Task: estimate the ML-r2SCAN+rVV10 result for tetragonal RbAuO (I4/mmm, #139).
Answer: vibrational contribution to the free energy at 50 K 35.2 meV atom⁻¹

Task: estimate the ML-r2SCAN+rVV10 with HSE06 band edges result for P3̄1m Ta₂N(101̄0) on top of C2/c SrSiO₃(111̄) (remark: this method failed a lab check).
Answer: EF − Ev at the interface 5.08 eV